Rough figures, taken from calculations and perturbed at random.

Result for Be/a-HfSiO4 (remark: a learned potential made the glass; doubtful), approximate r2SCAN with HSE06 band edges level, p-type Schottky barrier: 5.1 eV.
As for TiNi2Ga/InGaAs2(001) (remark: this method failed its lab check), the p-type Schottky barrier with approximate r2SCAN with HSE06 band edges comes out at about 0.73 eV.
For RhSn2 on 6H-SiC(0001) (remark: this method failed its lab check), the approximate r2SCAN with HSE06 band edges p-type Schottky barrier is about 1.88 eV.
Method: approximate r2SCAN+rVV10 with HSE06 band edges; property: p-type Schottky barrier; structure: HfSi2(010) [Cmcm]/BaTiO3(100) [Amm2] (remark: this method failed a lab check: a barrier's change between two metals on one substrate); value: about 3.35 eV.
The approximate r2SCAN with HSE06 band edges number for the p-type Schottky barrier of TiSi/Si(001), with La segregated at the interface (remark: this method failed its lab check) is 1.08 eV.
